This document contains no calculations or measurements, only machine-learned estimates of what each named method would give. Some random noise has been added.

This section concerns a film of Bi(0001) on MoSi2(110) (molybdenum disilicide structure) with 5.7 Cl atoms per square nanometre at the interface (remark: not checked against measurements), whose relaxed work of separation (cost per unit area of detaching the film, with the impurity on the more favourable face) in ML-r2SCAN is 0.0 J/m^2.
The ML-r2SCAN functional places the separation energy per unit area (after relaxation, impurity kept on the side that minimizes the energy) for ZrO2(100) (polar orthorhombic hafnia structure) covered first with an amount of Si equivalent to 1/3 ML and then with Ag(001) (remark: not checked against measurements) at 0.6 J/m^2.
The predicted interfacial work of separation for a film of Mo(110) on SiO2(100) (rutile structure) with an amount of S equivalent to 1/2 ML at the interface (remark: this method failed a lab check: a work of adhesion's change between two substrates), using ML-r2SCAN+rVV10, is about 0.45 J/m^2.
For B-terminated NbB2(0001) (aluminium diboride structure) covered first with F at 1/3 monolayer coverage and then with Ru(0001) (remark: not checked against measurements), the ML-r2SCAN relaxed film-substrate work of separation is 0.8 J/m^2.
For the relaxed separation energy per unit area of the Sn(100)/B-terminated ZrB2(0001) (aluminium diboride structure) stack with 11.5 atoms of H per square nanometre between the layers (remark: not checked against measurements), ML-r2SCAN yields about 0.1 J/m^2.
The short answer is that the ML-r2SCAN relaxed separation work for the In(101)/Ti5Si3(10-10) (Mn5Si3 structure) boundary decorated with 1 ML of Mn (remark: not checked against measurements) is about 2.70 J/m^2.
The ML-r2SCAN+rVV10 impurity-modified work of separation for Sn(100) on ZrN(001) (rock salt structure) with F at 0.83 monolayer coverage where the two meet (remark: this method has passed no lab check, and failed one on pairs that react) is about 0.48 J/m^2.
Here the impurity-modified work of separation for W(110) on MgO(110) (rock salt structure) with an amount of N equivalent to 1/4 ML where the two meet (remark: this method failed a lab check: a work of adhesion's change between two substrates) is given by ML-r2SCAN+rVV10 as 1.6 J/m^2.
Density functional theory with ML-r2SCAN puts the work of separation (relaxed, with the impurity staying on whichever surface gives the lower energy) for a film of Ir(001) on RuO2(110) (rutile structure) with 11.5 Mn atoms per square nanometre at the interface (remark: not checked against measurements) at 3.75 J/m^2.
We report the ML-r2SCAN+rVV10 relaxed separation energy per unit area for SiC(110) (zinc blende structure) covered first with Ti at a coverage of 1/2 ML and then with Ni(001) (remark: this method failed its lab check) as 3.6 J/m^2.
Applied to Mo-terminated Mo3Si(001) (A15 structure) coated with Sb(0001), with 1 ML of H at the boundary (remark: this method has passed no lab check, and failed one on pairs that react), ML-r2SCAN+rVV10 gives the work of separation (relaxed separated slabs minus the joined interface, per unit area, with the impurity on its preferred side) as 1.5 J/m^2.
